Machine-learning estimates, not calculations

ML-predicted HSE06 gives the Ta-Si pair (Ta(Si)–Si(N)) in beta-Si3N4 an association energy (energy released on pairing) for Si(N)′ + Ta(Si)^{•} ⇌ (Si(N)-Ta(Si))^{×} of 1.39 eV.
ML-predicted HSE06 gives the Sn-Cl pair (Sn(Al)–Cl(O)) in α-Al2O3 an association energy (energy released on pairing) for neutral pair from neutral constituents of 3.39 eV.
ML-estimated HSE06 gives a pair made of vanadium at an interstitial site and a Si interstitial in c-Si an association energy (energy released on pairing) for E_F at the CBM of 2.45 eV.
ML-estimated HSE06 gives the Mo-Ca pair (Mo(Al)–Ca(Al)) in w-AlN an association energy (energy released on pairing) for neutral pair from neutral constituents of 3.05 eV.
ML-HSE06 predicts that Cd on B's site next to Cu on B's site in h-BN [P63/mmc] has an association energy (energy released on pairing) for Cd(B)^{×} + Cu(B)^{×} ⇌ (Cd(B)-Cu(B))^{×} of 1.17 eV.
estimated HSE06 predicts that the W-Re pair (W(Hf)–Re(Hf)) in HfZrO4 [Pc] (an ordered alloy) has an association energy (energy released on pairing) for Re(Hf)′′ + W(Hf)′′′ ⇌ (Re(Hf)-W(Hf))′′′′′ of -0.05 eV.
estimated HSE06 gives the La-Ag pair (La(Zr)–Ag(Zr)) in monoclinic ZrO2 an association energy (energy released on pairing) for neutral pair from neutral constituents of 1.06 eV.
surrogate HSE06 gives the C-B pair (C(O)–B(Hf)) in zircon-type HfSiO4 an association energy (energy released on pairing) for B(Hf)′ + C(O)^{×} ⇌ (B(Hf)-C(O))′ of 1.77 eV.
surrogate HSE06 predicts that the Hf-C pair (Hf(C)–C(Si)) in 4H-SiC has an association energy (energy released on pairing) for C(Si)^{×} + Hf(C)^{×} ⇌ (C(Si)-Hf(C))^{×} of 1.98 eV.
ML-HSE06 predicts that S on O's site next to interstitial Cu in bixbyite In2O3 [Ia-3] has an association energy (energy released on pairing) for S(O)^{••} + Cu(i)^{•} ⇌ (S(O)-Cu(i))^{•••} of -0.29 eV.
surrogate HSE06 gives the Zr-In pair (Zr(Hf)–In(Hf)) in ferroelectric orthorhombic HfO2 an association energy (energy released on pairing) for Fermi level at the host's own trapped hole's level of 0 eV.
ML-predicted HSE06 gives Ag on Ga's site next to interstitial Be in wurtzite GaN [P63mc] an association energy (energy released on pairing) for Ag(Ga)′ + Be(i)^{••} ⇌ (Ag(Ga)-Be(i))^{•} of 1.91 eV.
ML-predicted HSE06 gives B on In's site next to Se on P's site in zinc-blende InP [F-43m] an association energy (energy released on pairing) for E_F at midgap of 0 eV.
surrogate HSE06 predicts that the Hf-Cl pair (Hf(Ge)–Cl(O)) in rutile GeO2 has an association energy (energy released on pairing) for E_F at the VBM of -0.08 eV.
ML-estimated HSE06 gives F on As's site next to a vacancy of In in CuAu-I ordered InGaAs2 [P-4m2] (an ordered alloy) an association energy (energy released on pairing) for F(As)^{••} + V(In)′′ ⇌ (F(As)-V(In))^{×} of 2.24 eV.
surrogate HSE06 predicts that the H-Cl pair (H(i)–Cl(O)) in B1 MgO has an association energy (energy released on pairing) for E_F at the VBM of -0.1 eV.
estimated HSE06 gives In on Ge's site next to interstitial N in diamond-cubic Ge [Fd-3m] an association energy (energy released on pairing) for In(Ge)′ + N(i)^{•} ⇌ (In(Ge)-N(i))^{×} of 0.75 eV.
ML-HSE06 gives the Zn-Mg pair (Zn(Ti)–Mg(Ti)) in anatase TiO2 an association energy (energy released on pairing) for neutral pair from neutral constituents of 0.82 eV.
surrogate HSE06 gives Hf on Al's site next to Ni on Al's site in zinc-blende AlAs [F-43m] an association energy (energy released on pairing) for Hf(Al)^{•} + Ni(Al)′ ⇌ (Hf(Al)-Ni(Al))^{×} of 0.39 eV.
ML-predicted HSE06 predicts that Na on Mo's site next to interstitial Ni in 2H-MoS2 [P63/mmc] has an association energy (energy released on pairing) for Na(Mo)′′ + Ni(i)^{×} ⇌ (Na(Mo)-Ni(i))′′ of 1.43 eV.
surrogate HSE06 predicts that the Be-Mg pair (Be(i)–Mg(Zn)) in InGaZnO4 [P2/m] (an ordered alloy) has an association energy (energy released on pairing) for neutral pair from neutral constituents of 0 eV.
ML-estimated HSE06 predicts that Ca on W's site next to K on W's site in 2H-WS2 [P63/mmc] has an association energy (energy released on pairing) for Ca(W)′′ + K(W)′ ⇌ (Ca(W)-K(W))′′′ of 0.67 eV.
ML-HSE06 gives the vacancy-Be pair (V(Ga)–Be(Ga)) in 3C-GaP an association energy (energy released on pairing) for Be(Ga)′ + V(Ga)^{×} + h⁺ ⇌ (Be(Ga)-V(Ga))^{×} of 0.8 eV.
ML-HSE06 gives the Lu-Hf pair (Lu(Sc)–Hf(Sc)) in cubic Sc2O3 [Ia-3] an association energy (energy released on pairing) for Hf(Sc)′ + Lu(Sc)^{×} ⇌ (Hf(Sc)-Lu(Sc))′ of 0.16 eV.